Within ML-r2SCAN and HSE06, InLa<sub>2</sub>CuO<sub>6</sub> (P2<sub>1</sub>/m) is found to have an ε(0) of 23.3. Within ML-r2SCAN+U and HSE06, CuFeCrO<sub>4</sub> (P4<sub>1</sub>22) is found to have an ε(0) of 16.1. Ho<sub>2</sub>ScGaAg<sub>4</sub>O<sub>8</sub> (Cc) was studied in ML-r2SCANh, where its ε(0) equals 11.6. Bi<sub>3</sub>GaO<sub>7</sub> (Ama2) was studied in ML-r2SCAN+U, where its ε(0) equals 29.1.